Machine-learning estimates, not calculations

- monoclinic HfO2, complex of F substituting for O and a Nb atom occupying a Hf site: ML-estimated HSE06 binding energy (attraction positive) for F_O(-1) + Nb_Hf(-1) → F_O–Nb_Hf(-2) 0.27 eV
- α-quartz SiO2, B_Si-Cd_Si complex: estimated HSE06 (remark: shallow levels aren't counted) -1/-2 charge-state transition energy above the VBM 3.16 eV
- silicon, mobile interstitial Ta in charge state +2: ML-predicted HSE06 migration barrier 2.38 eV
- cubic BN, Cr at an interstitial site paired with P at a site normally held by N at nearest-neighbour distance: estimated HSE06 (remark: shallow levels aren't counted) depth of the 0/-1 level below the CBM 0.46 eV
- HfZrO4 (Pc), W on Hf's site next to interstitial Na, an ordered alloy: ML-estimated HSE06 binding energy (attraction positive) for W_Hf(-1) + Na_i(+1) → W_Hf–Na_i(0) 0.4 eV
- α-Al2O3, Mg_Al-S_O complex: estimated HSE06 (remark: shallow levels aren't counted) +1/0 level, VBM-referenced 2.05 eV
- monoclinic ZrO2, complex of Cl occupying one O site and an extra Co atom between lattice sites at nearest-neighbour separation: ML-HSE06 binding energy (positive if they attract) (Cl_O(+1) + Co_i(+2) → Cl_O–Co_i(+3)) -0.27 eV
- 4H-SiC (P63mc), complex of substitutional scandium on the silicon sublattice and an oxygen atom at an interstitial site: ML-HSE06 (remark: shallow levels aren't counted) energy of the 0/-1 transition below the conduction band bottom 2.07 eV
- AlN (P63mc), vacancy-assisted Cl on N sites (with V_N) with charge +3, wurtzite: estimated HSE06 migration barrier 4.63 eV
- Si2N2O (Cmc21), Fe(i)(+1), orthorhombic: ML-estimated r2SCAN long-range migration barrier 0.46 eV